Machine-learning estimates, not calculations

[estimated HSE06] 4H-SiC, Sr on C's site next to interstitial Li (remark: shallow levels aren't counted): +2/+1 level relative to the VBM = 0.73 eV